# Values estimated by a neural network

[ML-DFT (r2SCAN)] Ru3Rh in contact with a-Al2O3 (remark: a learned potential made the glass; this method failed a lab check): effective work function = 4.60 eV
[ML-DFT (r2SCAN)] Ba3Ir in contact with a-HfO2, with 4.5 O/nm² at the interface (remark: a learned potential made the glass; this method failed a lab check): effective work function = 3.33 eV
[ML-DFT (r2SCAN)] crystalline Rh in contact with a-ZrO2, with 2 O/nm² at the interface (remark: a learned potential made the glass; this method failed a lab check): effective work function = 5.13 eV
[ML-DFT (r2SCAN)] LaMg on amorphous Al2O3 (remark: a learned potential made the glass; this method failed a lab check): effective work function = 3.38 eV
[ML-DFT (r2SCAN)] Lu3Al on amorphous ZrO2 (remark: a learned potential made the glass; this method failed a lab check): effective work function = 3.60 eV
[ML-DFT (r2SCAN)] crystalline Sc3NbC4 in contact with a-HfO2, with 2 O/nm² at the interface (remark: a learned potential made the glass; this method failed a lab check): effective work function = 3.44 eV
[ML-DFT (r2SCAN)] CrIr in contact with a-SiO2 (remark: a learned potential made the glass; this method failed a lab check): effective work function = 4.48 eV
[ML-DFT (r2SCAN)] Pb3Ni in contact with a-ZrO2 (remark: a learned potential made the glass; this method failed a lab check): effective work function = 4.17 eV
[ML-DFT (r2SCAN)] TiHf on amorphous HfO2 (remark: a learned potential made the glass; this method failed a lab check): effective work function = 3.55 eV
[ML-DFT (r2SCAN)] PbMo in contact with a-ZrO2 (remark: a learned potential made the glass; this method failed a lab check): effective work function = 4.20 eV
[ML-DFT (r2SCAN)] CuMo in contact with a-HfSiO4 (remark: a learned potential made the glass; this method failed a lab check): effective work function = 4.13 eV
[ML-DFT (r2SCAN)] crystalline MoW in contact with a-ZrO2 (remark: a learned potential made the glass; this method failed a lab check): effective work function = 3.98 eV
[ML-DFT (r2SCAN)] crystalline Zr3W on amorphous Al2O3 (remark: a learned potential made the glass; this method failed a lab check): effective work function = 3.65 eV
[ML-DFT (r2SCAN)] crystalline Re on amorphous HfO2 with 7 O/nm² between them (remark: a learned potential made the glass; this method failed a lab check): effective work function = 4.95 eV
[ML-DFT (r2SCAN)] largely disordered ZrY on amorphous HfO2 (remark: a learned potential made the glass; this method failed a lab check): effective work function = 3.38 eV
[ML-DFT (r2SCAN)] TaOs in contact with a-HfO2 (remark: a learned potential made the glass; this method failed a lab check): effective work function = 3.94 eV
[ML-DFT (r2SCAN)] crystalline FeLa on amorphous HfO2 (remark: a learned potential made the glass; this method failed a lab check): effective work function = 3.33 eV
[ML-DFT (r2SCAN)] Os3Al on amorphous Al2O3 (remark: a learned potential made the glass; this method failed a lab check): effective work function = 4.23 eV
[ML-DFT (r2SCAN)] crystalline CdTi in contact with a-ZrO2, with 4.5 O/nm² at the interface (remark: a learned potential made the glass; this method failed a lab check): effective work function = 3.68 eV
[ML-DFT (r2SCAN)] crystalline Ni3Al in contact with a-Al2O3 (remark: a learned potential made the glass; this method failed a lab check): effective work function = 4.62 eV
[ML-DFT (r2SCAN)] TaMo on amorphous HfO2 (remark: a learned potential made the glass; this method failed a lab check): effective work function = 3.80 eV
[ML-DFT (r2SCAN)] Au3La on amorphous SiO2 (remark: a learned potential made the glass; this method failed a lab check): effective work function = 3.52 eV
[ML-DFT (r2SCAN)] CaSb in contact with a-HfO2, with 2 O/nm² at the interface (remark: a learned potential made the glass; this method failed a lab check): effective work function = 3.80 eV
[ML-DFT (r2SCAN)] crystalline TiW in contact with a-ZrO2 (remark: a learned potential made the glass; this method failed a lab check): effective work function = 3.72 eV
[ML-DFT (r2SCAN)] largely disordered Al3Pb in contact with a-SiO2 (remark: a learned potential made the glass; this method failed a lab check): effective work function = 3.85 eV
[ML-DFT (r2SCAN)] Ru3Sr on amorphous ZrO2 (remark: a learned potential made the glass; this method failed a lab check): effective work function = 3.56 eV
[ML-DFT (r2SCAN)] largely disordered Os3Ca in contact with a-Al2O3, with 7 O/nm² at the interface (remark: a learned potential made the glass; this method failed a lab check): effective work function = 3.93 eV
[ML-DFT (r2SCAN)] crystalline Hf3YN4 in contact with a-HfSiO4 (remark: a learned potential made the glass; this method failed a lab check): effective work function = 4.51 eV
[ML-DFT (r2SCAN)] crystalline Zr3Ta in contact with a-HfO2, with 4.5 O/nm² at the interface (remark: a learned potential made the glass; this method failed a lab check): effective work function = 3.60 eV
[ML-DFT (r2SCAN)] RuY in contact with a-HfSiO4, with 4.5 O/nm² at the interface (remark: a learned potential made the glass; this method failed a lab check): effective work function = 3.82 eV
[ML-DFT (r2SCAN)] Zn3Cd in contact with a-HfO2 (remark: a learned potential made the glass; this method failed a lab check): effective work function = 3.77 eV
[ML-DFT (r2SCAN)] crystalline TiN in contact with a-ZrO2 (remark: a learned potential made the glass; this method failed a lab check): effective work function = 3.63 eV